{"formula": "Ni8Cr2Zn2H9", "sg": "R-3m", "xc": "ML-r²SCAN", "electrical resistivity at 300 K [μΩ·cm]": 27.0}
{"formula": "zinc dibromide", "sg": "I-42d", "xc": "ML-HSE06", "estimated bandgap energy [eV]": 4.51}
{"formula": "NdTlSnO", "sg": "R3m", "xc": "ML-r²SCAN+rVV10", "modulus of rigidity [GPa]": 21.6}
{"formula": "a-SiO2/a-HfO2 interface with Pa–Ba oxide interlayer (cation ratio 75:25)", "xc": "ML-r²SCAN", "remark": "a learned potential made the glass; this method failed a lab check; the HfO2 is largely crystalline", "change in threshold voltage [V]": -0.457}